Source of all values: a machine-learned model estimating the named method's output, not calculations or measurements. Some random noise has been added.

Method: surrogate r2SCAN; property: interfacial dopant segregation energy; structure: interstitial Au at the plane of contact between AuZn and Si(110) (remark: an idealized interface); value: about -1.9 eV.
Based on surrogate HSE06, the neutral complex binding energy for the first-neighbour pair formed by a single Cd atom replacing Zr and one Ti atom in place of a host Si atom in zircon, ZrSiO4 is estimated at about 0.6 eV.
The table lists the surrogate r2SCAN work of separation (relaxed, with the impurity staying on whichever surface gives the lower energy) for the interface between TiN(001) and La-ended La2SiO5(010) (X1 oxyorthosilicate structure) containing 4.0e14 F atoms per square centimetre (remark: not checked against measurements) as 1.31 J/m2.
Here the complex binding energy (sum of the two neutral formation energies minus that of the neutral pair) for a defect pair in Si with substitutional Ti on the Si site next to La on a host lattice site is given by surrogate HSE06 as 2.5 eV.
Density functional theory with surrogate HSE06 puts the sequential binding energy (energy with which the preformed neutral cluster holds one further neutral interstitial) for a single TeV defect in Ge with Zn at an interstitial site attached at 4.1 eV.
With surrogate r2SCAN+rVV10, the relaxed separation work for an interface holding C at an areal density of 4.6 nm^-2 between Al(111) and FeB-type ZrSi(210) (remark: this method has passed no lab check, and failed one on pairs that react) is about 2.0 J/m².
Next is the complex formed when one N atom in an interstitial position joins the vacancy-centred S3V cluster in Ge (remark: all defects neutral), where surrogate HSE06 puts the incremental interstitial binding energy at 1.95 eV.
For reference, the surrogate HSE06 defect-defect binding energy for one Hf atom in an interstitial position and interstitial Ag on neighbouring sites in silicon (remark: all defects neutral) is about 0.93 eV.
Surrogate HSE06 predicts the defect binding energy (pair and separate parts all uncharged, positive means bound) for the nearest-neighbour configuration of one S atom in an interstitial position and substitutional Si on the As site in zinc-blende GaAs to be 0.6 eV.
